Surrogate-model predictions for materials that may not exist.

ML-r²SCAN gives Ca2FeIr4Ge3 (space group P-4m2) a bulk elastic modulus of 151 GPa.